Surrogate-model predictions for materials that may not exist (not simulated directly).

[ML-r²SCAN] Ca₅Ge₂N₆ (space group C2/c), (20-1) slab: specific surface energy = 1.0 J/m²
[ML-r²SCAN] CuGa (space group P2₁3), (110) slab: specific surface energy = 0.8 J/m²
[ML-r²SCAN] U₅V₂Fe₆Si₈ (space group I4mm), (110) slab: specific surface energy = 1.9 J/m²
[ML-r²SCAN+U] TlVO₃ (space group Pnma), (102) slab: specific surface energy = 0.2 J/m²
[ML-r²SCAN] ZrBe12 (space group I4/mmm), (105) surface: specific surface energy = 2.6 J/m²
[ML-r²SCAN] K₂Cr₂HAsO₁₀ (space group P3₂), (02-21) slab: specific surface energy = 0.2 J/m²
[ML-r²SCAN] C₆H₁₄O₄N₄S (space group C2/c), (100) slab: specific surface energy = 0.1 J/m²
[ML-r²SCAN] FeCo4Ni2CuB4 (space group Pm), (100) surface: specific surface energy = 2.7 J/m²
[ML-r²SCAN] Sr₂HfTiO₆ (space group I4/m), (100) slab: specific surface energy = 1.3 J/m²
[ML-r²SCAN] AlAsO4 (space group C2221), (001) surface: specific surface energy = 1.2 J/m²
[ML-r²SCAN] CuHg2GaSe4 (space group I-42m), (102) surface: specific surface energy = 0.3 J/m²
[ML-r²SCAN] Zr3N (space group P6322), (10-10) surface: specific surface energy = 2.0 J/m²
[ML-r²SCAN] Sr2Si3O8 (space group P21), (102) surface: specific surface energy = 1.0 J/m²
[ML-r²SCAN] Ce₅Ge₃C (space group P6₃/mcm), (10-10) slab: specific surface energy = 1.0 J/m²
[ML-r²SCAN] K₃AsOSeS₂ (space group P2₁/c), (10-2) slab: specific surface energy = 0.2 J/m²
[ML-r²SCAN] SmB₂C₂ (space group P4/mbm), (401) slab: specific surface energy = 1.9 J/m²
[ML-r²SCAN+rVV10] Zr5Ti7O24 (space group Pc), (210) surface: specific surface energy = 1.5 J/m²
[ML-r²SCAN] Zn₂(AsO₄)(OH) (space group P-1), (114) slab: specific surface energy = 0.6 J/m²
[ML-GGA-PBEsol] Sc₃Ga₄ (space group Immm), (105) slab: specific surface energy = 1.3 J/m²
[ML-r²SCAN] YbPt₂B (space group P6₂22), (20-23) slab: specific surface energy = 1.6 J/m²
[ML-r²SCAN+rVV10] Fr2NaRhCl6 (space group P43212), (001) surface: specific surface energy = 0.3 J/m²
[ML-r²SCAN] LaPd₆P₄ (space group P-6m2), (10-12) slab: specific surface energy = 0.8 J/m²
[ML-r²SCAN] KScCdP₂O₈ (space group C2/m), (100) slab: specific surface energy = 0.6 J/m²
[ML-r²SCAN] Ge₃As₂Se₆ (space group R-3m), (0001) slab: specific surface energy = 0.1 J/m²
[ML-r²SCAN] Mn₃Y₅Se₈ (space group R-3m), (01-15) slab: specific surface energy = 0.6 J/m²
[ML-r²SCAN] Cs₇Au₅O₂ (space group Immm), (130) slab: specific surface energy = 0.2 J/m²
[ML-r²SCAN] ZnSnP₂ (space group I-42d), (110) slab: specific surface energy = 0.8 J/m²
[ML-r²SCAN+U+rVV10] LiTcO4 (space group Cmcm), (110) surface: specific surface energy = 0.3 J/m²
[ML-r²SCAN] Ti₂PdPtCu₂In₂ (space group Cmm2), (021) slab: specific surface energy = 1.6 J/m²
[ML-r²SCAN] MgSe (space group R3m), (10-10) slab: specific surface energy = 0.5 J/m²
[ML-GGA-PBEsol] La₄Sn₃ (space group I-43d), (100) slab: specific surface energy = 1.0 J/m²
[ML-r²SCAN] Mn₂ZnAl (space group P4/mmm), (001) slab: specific surface energy = 1.7 J/m²